None of the values below was calculated or measured; each is a machine-learned estimate of what the named method would yield. Some random noise has been added.

According to surrogate HSE06, the capture energy (drop in energy on adding one neutral interstitial to the neutral cluster) for a complex of one vacancy and one As on adjoining lattice sites in silicon after capturing an interstitial W atom equals about 3.4 eV.
For the neutral-state binding energy of the nearest-neighbour pair of a single Sc atom replacing Si and the Sb-on-Ge substitution in SiGe (F-43m), surrogate HSE06 yields 2.1 eV.
The surrogate r2SCAN value of the segregation energy (energy change on moving the dopant from inside the semiconductor to its most stable interface site) for Pt at an interstitial site at the Sc3Si5/Si(001) interface (remark: an idealized interface) is -3.7 eV.
With exchange and correlation described by surrogate r2SCAN, the interface segregation energy for Be at a site normally held by Si sitting between the Zr2Si film and the Si(111) surface (remark: an idealized interface) is -2.1 eV.
With surrogate r2SCAN, the interfacial segregation energy (energy at the preferred interface site, taking the semiconductor interior as zero) for S at a site normally held by Si sitting between the Er5Si3 film and the Si(111) surface (remark: an idealized interface) is -5.1 eV.
For a system consisting of a pair of adjacent defects in SiGe, ordered as zinc blende (the real alloy is random) comprising a single Mn atom replacing Si and vanadium substituting for Ge, the surrogate HSE06 binding energy (drop in energy from two distant neutral defects to one neutral pair) is 2.7 eV.
Our surrogate r2SCAN estimate of the dopant segregation energy for the C-on-Si substitution placed at the Pt2Ge-on-Si(111) interface (remark: an idealized interface) is 0.52 eV.
Here the work of separation (relaxed, with the impurity staying on whichever surface gives the lower energy) for Mo(110) bonded to TaN-ended Ta2N(10-11) (ε-Fe2N structure) with C at 11.3 atoms per nm² in between (remark: not checked against measurements) is given by surrogate r2SCAN as 2.7 J/m².
We consider one Sr atom in place of a host La atom and Mo substituting for La in adjacent positions in the rhombohedral LaAlO3 lattice (remark: all defects neutral), for which the surrogate HSE06 defect-defect binding energy is about 0.66 eV.
Within the surrogate r2SCAN approximation, the segregation energy (negative when the best interface site is more stable than a site inside the semiconductor) for substitutional Al at the boundary between Si(001) and a film of TaS2 (remark: an idealized interface) takes the value -1.8 eV.
For Cu(111) on tugarinovite-type MoO2(010) with C at a dose of 2.5e14 cm^-2 between them (remark: this method has passed no lab check, and failed one on pairs that react), the relaxed film-substrate work of separation expected from surrogate r2SCAN+rVV10 is 1.70 J/m2.
At the surrogate HSE06 level, the incremental interstitial binding energy for a vacancy with four Ge on neighbouring lattice sites in silicon after capturing an interstitial vanadium atom (remark: all defects neutral) is 2.8 eV.
As for a pair of adjacent defects in SiGe, ordered as zinc blende (the real alloy is random) comprising the Fe interstitial and Cu on the Si sublattice, the association energy (energy released on pairing, with all species neutral) with surrogate HSE06 comes out at 1.54 eV.
